Machine-learning estimates, not calculations

With estimated DFT-HSE06, we obtain for an O vacancy next to Ni incorporated on the Hf sublattice (V_O–Ni_Hf) in monoclinic hafnium oxide a binding energy Eb (Ni_Hf′′ + V_O• -> (Ni_Hf–V_O)′, isolated defects minus complex) of 1.44 eV.